Machine-learning estimates for real and hypothetical materials (not first-principles results)

1. monoclinic Ca₅Co₂N₆ (space group C2/c, No. 15): ML-r2SCAN E_form -0.7 eV per atom
2. Cs2TaVCl8 (space group P2/m): ML-r2SCAN+U+rVV10 E_form -1.8 eV per atom
3. ZnₓMg₁₋ₓTe (x = 0.8125)/InₓAl₁₋ₓP (x = 0.8125) heterostructure, pseudomorphic on GaAs(001): ML-HSE06+SOC (remark: this method failed a lab check) CBM of In₀.₈₁₂₅Al₀.₁₈₇₅P relative to Zn₀.₈₁₂₅Mg₀.₁₈₇₅Te -0.5 eV
4. diamond(110) contacted by Sr: ML-r2SCAN interfacial energy 3.8 J/m²